compound & symmetry & method & elastic constant (C44) [GPa] \\
\hline
STiNiDy & F-43m & ML-r2SCAN & 52.4 \\